Estimated by a model fitted to DFT

ZB InP, interstitial Cr atom and Y on the In sublattice on neighbouring sites; ML-predicted HSE06; binding energy (positive if they attract) (Y_In(0) + Cr_i(0) → Y_In–Cr_i(0)): 0.16 eV
wurtzite GaN (P63mc), 1NN complex of In substituting for Ga with Y at a site normally held by Ga; ML-HSE06; binding energy (Fermi level at mid-gap): -0.05 eV
zircon (ZrSiO4), substitutional F on the O site adjacent to the Y_Zr substitutional defect; surrogate HSE06; binding energy (positive if they attract) (F_O(+1) + Y_Zr(0) → F_O–Y_Zr(+1)): 0.36 eV
2H-WSe2, In_W-P_Se pair; ML-predicted HSE06; pair binding energy (In_W(-1) + P_Se(-1) → In_W–P_Se(-2)): -0.35 eV
monoclinic HfO2, one Ni atom in an interstitial position adjacent to the Cu_i defect; ML-estimated HSE06; binding energy (positive if they attract) (Fermi level at mid-gap): 0.06 eV
zircon-type HfSiO4, Sb_Hf substitutional defect and the Sr_Hf substitutional defect side by side; ML-estimated HSE06; charge-conserving binding energy for Sb_Hf(-1) + Sr_Hf(-2) → Sb_Hf–Sr_Hf(-3): -0.42 eV
fluorite CeO2, Li in place of one Ce atom paired with Ti substituting for Ce; ML-HSE06; binding energy of the -1 complex: 0.73 eV
rock-salt MgO, substitutional Te on the O site immediately neighbouring the P_O substitutional defect; ML-estimated HSE06; binding energy (positive if they attract) (Fermi level at the valence band's top): -1.07 eV